Machine-learning estimates for materials that may not exist (not simulated directly):

1. CsRbIn2S4 in C2/c: ML-r2SCAN mean longitudinal polar phonon 21.5 meV
2. HfZrPdZn in P4mm: ML-r2SCAN cohesive energy 4.85 eV/atom
3. Co5Tc2O12 in C2/m: ML-r2SCAN spin polarisation of current -27 %
4. Ba2Ce6Pt2C2N in Pnma: ML-r2SCAN interband ε2 (2 eV) 12.4
5. RbSnP in P63mc: ML-r²SCAN+rVV10 elastic constant (C12) 23 GPa
6. Ti3NiIr2Ga2Al in Amm2: ML-r2SCAN cohesive energy 5.50 eV/atom
7. Cs2ReF6 in Pm: ML-HSE06 predicted least direct gap 4.06 eV
8. NiCoCrO4 in P4_122: ML-r²SCAN+U Young's modulus 169 GPa
9. NaCaMn2Pt3O9 in P-1: ML-r²SCAN+U shifted to the HSE06 gap birefringence at 589 nm 0.67
10. Cs3Ni2O4 in Cmcm: ML-r2SCAN Curie Weiss temperature -19 K
11. NaSi2TeHO3 in P2_1: ML-r²SCAN+rVV10 volume 16.9 Å³ per atom
12. La3Ni2In3 in C2/m: ML-r2SCAN reflectance (633 nm) 55.1 %
13. Dy2Co12Sb7 in Pm: ML-r2SCAN lowest plasma frequency 1.07 eV
14. non-crystalline Al2O3–GeO2–B2O3 (38.2 mol% Al2O3, 47.3 mol% GeO2, 14.5 mol% B2O3): ML-r²SCAN with HSE06's shift (remark: a learned potential made the glass; this method failed a lab check) refractive index at 633 nm 1.664
15. Ca3SnO in Pm-3m: ML-r²SCAN+rVV10 vibrational free energy (600 K) -133 meV/atom
16. Bi4ZnSe7 in Pmn21: ML-r²SCAN+rVV10 universal anisotropy index 0.97